Estimates, from a fitted model

For each compound: ML-estimated bandgap [eV]; ML-estimated formation energy [eV/atom]
Cu2H9C6N12F | 3.26 -0.04
Al0.1Cd0.8Sb0.2Te0.9 | 1.21 -0.42
In2BaSiS6 | 3.10 -1.19
RbSiB3O7 | 7.32 -2.80
cadmium vanadium selenide Cd0.9991V0.0009Se (P6_3mc) | 1.77 -0.74
Mg6P5 | 1.54 -0.74
Sr1.94Ca0.06PtHfO6 | 2.60 -2.76
Rb4Li8H2Pd4O11 | 1.93 -1.52
Rb3P5O14 | 7.20 -2.49
Cu3Sb6S10Br | 1.30 -0.35
strontium yttrium selenide SrY2Se4 | 2.38 -2.22
potassium strontium hydride KSrH3 (Pm-3m) | 4.76 -0.48
thallium indium tin selenide Tl0.9In0.8Sn0.1Se2 (I4/mcm) | 1.67 -0.54
Ga4Ba4SiSe12 | 2.63 -1.43
Cr0.97Mn0.03Si2 | 0.42 -0.29
Ag3SbS4 | 1.47 -0.17
Rb4GeSe4 | 2.39 -1.18
copper barium vanadium oxide Cu1.7Ba0.3V2O7 | 1.96 -1.99
PbSe0.7Te0.3 | 0.20 -0.45
Ga3Al4B3O15 | 6.44 -2.89
sodium indium telluride NaIn3Te5 | 1.39 -0.53
LaMg2VO0.4N3.6 | 2.40 -1.39
GdMg2H7Zn | 2.91 -0.39
barium palladium sulfide BaPdS2 | 1.16 -1.39